Machine-learning estimates for materials that may not exist (not first-principles results):

1. Sn (100)/NbN (001) interface: ML-r²SCAN+rVV10 (remark: this method failed a lab check) work of separation 1.25 J/m²
2. amorphous Sb46Co12Te36S6: ML-r²SCAN+rVV10 (remark: a learned potential made the glass) formation energy -0.03 eV/atom
3. Cu₂CdGeS₄ (space group P1), 300 K: ML-r2SCAN meta-GGA isotopically pure lattice thermal conductivity 4.2 W/(m K)
4. K (110)/IrSi (010) interface: ML-r²SCAN+rVV10 (remark: this method failed a lab check) work of separation 1.49 J/m²
5. Li₄Be₃(PO₄)₃Cl sodalite: ML-r2SCAN meta-GGA static permittivity 5.10
6. Ti₄ZnC₂P (space group P-6m2): ML-r2SCAN meta-GGA energy of formation -0.88 eV per atom
7. Li5Ca3MgH13 (space group R3), (01-12) surface: ML-r2SCAN meta-GGA ionization potential 4.91 eV
8. BiCrHfO₆ (space group P4₂nm): ML-r²SCAN+U hole mass 6.9 m_e
9. Zr₂TiAs (space group R3m): ML-r2SCAN meta-GGA plasma frequency 2.57 eV
10. Cd2PdO4 (space group Pbam): ML-r2SCAN meta-GGA hole mass 1.69 m_e
11. CaAl₂S₄ (space group Fddd), Al(S) defect, under the most favorable growth conditions for the defect: ML-r²SCAN with HSE06 band edges (remark: further charges may be stable) formation energy with Fermi level in mid gap 3.43 eV
12. Sr₂ZnMoO₆ (space group I4/m), Cu(Zn) defect, under the most favorable growth conditions for the defect: ML-r²SCAN with HSE06 band edges (remark: further charges may be stable) formation energy with Fermi level in mid gap -0.09 eV
13. CsSrTaO₄ (space group C2/m), 300 K: ML-r2SCAN meta-GGA isotopically pure lattice thermal conductivity 1.29 W/(m K)
14. CaMg₃Sn₆O₁₆ (space group R3): ML-r2SCAN meta-GGA energy of formation -2.22 eV per atom
15. film of MoSe₂ (0001) on Sr₂NBr (10-14): ML-r²SCAN+rVV10 with HSE06 band edges valence offset (film less substrate) -0.46 eV
16. Na2ZrS3 (space group Cc): ML-r2SCAN meta-GGA hole mass 1.19 m_e
17. ScInAu₂O₆ (space group C2/m): ML-r²SCAN+U hole mass 1.88 m_e
18. Nb₅Zn₈ (space group I-43m): ML-r2SCAN meta-GGA shear modulus 86 GPa
19. Sc₃Ti/amorphous ZrO₂ interface: ML-r2SCAN meta-GGA (remark: a learned potential made the glass) unrelaxed work of separation 5.01 J/m²
20. diamond (110) covered by OsO₂: ML-r2SCAN meta-GGA interface energy 3.08 J/m²
21. Ga5Al7O16 (space group R3m), at 300 K: ML-r2SCAN meta-GGA isotopically pure lattice thermal conductivity 3.9 W/(m K)
22. Sr29Ac2O32 (space group C2/m): ML-r2SCAN meta-GGA bulk modulus 89 GPa
23. Al₀.₁₂₅In₀.₈₇₅Sb–In₀.₄₃₇₅Al₀.₄₃₇₅Ga₀.₁₂₅Sb heterointerface on InSb(110): ML-HSE06+SOC (remark: this method failed a lab check) hole barrier from the first layer into the second 0.03 eV
24. monolayer BiOBr on Hf(10-10): ML-r²SCAN+rVV10 with HSE06 band edges (remark: this method failed a lab check) electron barrier -0.71 eV
25. YScCr₂B₈ (space group P2/m): ML-HSE06 hybrid DFT predicted band gap 0.03 eV
26. Mg₁₄SrZnO₁₆ (space group P4/mmm), 300 K: ML-r2SCAN meta-GGA isotopically pure lattice thermal conductivity 9.5 W/(m K)
27. film of PbI₂ (0001) [4H polytype] on Ba₂TiO₄ (001), fit 2: ML-r²SCAN+rVV10 with HSE06 band edges valence offset (film less substrate) -1.03 eV
28. Rh (001)/MgF₂ (100) interface: ML-r²SCAN+rVV10 (remark: this method failed a lab check) work of separation 0.51 J/m²
29. non-crystalline La₀.₄₉Si₀.₃Al₀.₂₁Ox: ML-r2SCAN meta-GGA (remark: a learned potential made the glass) formation energy -3.41 eV/atom
30. La₀.₅Y₀.₅Al₀.₅In₀.₅O₃–AgSbO₃ heterointerface on SrTiO₃(001): an ML model of a dielectric-dependent hybrid+SOC (remark: this method failed a lab check) electron barrier from the first layer into the second -4.04 eV
31. CdTi₃S₆ (space group R-3): ML-r2SCAN meta-GGA predicted band gap 0.00 eV
32. LiIn₄SiBi₃(3 1 0) (space group P-43m): ML-r²SCAN+rVV10 surface energy 0.57 J/m²